Estimates for ideal, clean interfaces

Within ML-r2SCAN+rVV10, cubic Fe(100) covered by hexagonal MnAs(10-10) is found to have a work of separation of 2.5 J/m2. Within ML-r2SCAN+rVV10, Pnma YCuS2(100) on P-3m1 CaZn2As2(10-11) is found to have a work of separation of 0.6 J/m2. P-6m2 ZrTe(11-20) on Fm-3m Ir(110) was studied in ML-r2SCAN+rVV10, where its work of separation equals 3.9 J/m2. monoclinic TaSb2(10-1) covered by body-centered cubic Li(100) was studied in ML-r2SCAN+rVV10, where its work of separation equals 1.8 J/m2. Within ML-r2SCAN+rVV10, Pnma Pt2Ge3(100) on F-43m SiC(111)A (remark: this method failed a lab check: work of separation) is found to have a work of separation of 3.6 J/m2. MoSi2-type OsAl2(101) covered by hexagonal Ta2AlC(0001) was studied in ML-r2SCAN+rVV10 (remark: this method failed a lab check: work of separation), where its work of separation equals 4.4 J/m2. Within ML-r2SCAN+rVV10, MgCu2-type HfMo2(110) covered by cubic Laves phase LuIr2(110) is found to have a work of separation of 6.3 J/m2. Within ML-r2SCAN+rVV10, rhombohedral Ba2NF(0001) covered by benitoite-type BaTiSi3O9(0001) is found to have a work of separation of 1.4 J/m2.